Compound & Space group & System & Functional & Remark & Result \\
\hline
La4ZnS2 & Cmcm & - & ML-DFT (r2SCAN) & - & plasma frequency 2.18 eV \\
La2NiAs & Immm & - & ML-r²SCAN+rVV10 & - & formation energy -0.94 eV/atom \\
RbCsSiTe3 & Cmm2 & - & ML-r²SCAN+rVV10 & - & mean electron effective mass 0.74 m_e \\
K2ZrS4 & Pbca & Br on S's site, in the growth that favours it most & ML-r²SCAN+rVV10 with HSE06 band edges & further charges may be stable & formation energy with Fermi level in mid gap 1.04 eV \\
NiGa on Si(111), with segregated Ag & - & - & ML-DFT (r2SCAN) & - & interface energy 0.59 J/m² \\
Sr3As2O6 & P-1 & - & ML-DFT (r2SCAN) & - & mean electron effective mass 2.23 m_e \\
radium zinc niobium oxide Ra3ZnNb2O9 & P-3m1 & - & ML-DFT (r2SCAN) & - & shear modulus 71 GPa \\
La2CoIr3Si4 & P-4m2 & - & ML-DFT (r2SCAN) & - & plasma frequency 3.26 eV \\
PtCuZnAl intermetallic & F-43m & - & ML-DFT (r2SCAN) & - & plasma frequency 8.54 eV \\
KNa3H3IO3 & I222 & - & ML-DFT (r2SCAN) & - & static dielectric constant 6.28 \\
radium tin niobium oxide Ra7SnNb16O48 & Fmm2 & - & ML-GW (G0W0@r²SCAN) & - & estimated band gap 3.42 eV \\
cesium technetium fluoride Cs2TcF7 & C2/c & Tc self-interstitial (Tc_i), in the growth that favours it most & ML-r²SCAN with HSE06 band edges & further charges may be stable & formation energy with Fermi level in mid gap 2.52 eV \\
BaO2H2 (001)/TmIn3 (111) junction, coincidence cell 3 & - & - & ML-r²SCAN+rVV10 & this method failed a lab check & work of separation 0.87 J/m² \\
hafnium zirconium platinum nitride Hf2Zr2PtN3 & R-3m & (01-15) surface plane & ML-DFT (r2SCAN) & - & work function 3.13 eV \\
CsBa8La3 intermetallic & R-3m & - & ML-DFT (r2SCAN) & - & shear modulus 5.7 GPa \\
Cs3RbPaNb3O12 & P-1 & (010) surface, from the bulk band edges & ML-DFT (r2SCAN) & - & ionization energy 5.15 eV \\
ordered Mg2Se0.5S2.5 & C2/m & missing Mg atom (v_Mg), in the growth that favours it most & ML-r²SCAN with HSE06 band edges & further charges may be stable & formation energy with Fermi level in mid gap 0.61 eV \\
NaF (100)/Nb2AlC (0001) junction & - & - & ML-r²SCAN+rVV10 & this method failed a lab check & work of separation 0.82 J/m² \\
lutetium hafnium oxide Lu6Hf4O17 & P2/c & Hf-on-Lu antisite (Hf_Lu), in the growth that favours it most & ML-r²SCAN with HSE06 band edges & further charges may be stable & formation energy with Fermi level in mid gap -1.63 eV \\
amorphous Si67Sc27La6 oxide & - & - & an ML model of a learned potential & - & density 2.82 g/cm³ \\
CsKOHBr & P2_1/m & - & ML-r²SCAN+rVV10 & - & estimated band gap 4.22 eV \\
(11-20) ordered Ga0.5Al0.5As surface & R3m & from the bulk band edges & ML-hybrid DFT (HSE06) & - & ionization energy 5.52 eV \\
SnSr2O2Se2 & C2/m & - & ML-DFT (r2SCAN) & - & static dielectric constant 15.1 \\
TiV2Ni intermetallic & Immm & - & ML-DFT (r2SCAN) & - & shear modulus 69 GPa \\
barium zinc vanadium oxide Ba2ZnV2O8 & P1 & (101) surface plane & ML-r²SCAN+U & - & surface energy 0.59 J/m2 \\
non-crystalline Co17Fe53Nb18P12 & - & - & ML-DFT (r2SCAN) & a learned potential made the glass & density 7.81 g/cm³ \\
Al3Be/a-Al2O3 gate stack, interfacial oxygen 4.5 nm⁻² & - & - & ML-DFT (r2SCAN) & a learned potential made the glass; this method failed a lab check & effective work function 3.48 eV \\
SnSe & R3m & - & ML-DFT (r2SCAN) & - & hole mass 0.159 m_e \\
CaNb3Bi4 & Fmmm & (001) surface & ML-DFT (r2SCAN) & - & adsorption energy of S by r2SCAN -1.55 eV \\
copper silicide Cu5Si & P-62m & - & ML-DFT (r2SCAN) & - & phonon-limited resistivity at 300 K 6.7 μΩ cm \\
magnesium aluminum nitride Mg4AlN3 & P6_3/mmc & (11-28) surface plane & ML-DFT (r2SCAN) & - & work function 3.13 eV \\
HfAu9 intermetallic & C2/m & - & ML-DFT (r2SCAN) & - & phonon-limited resistivity at 300 K 18.1 μΩ cm \\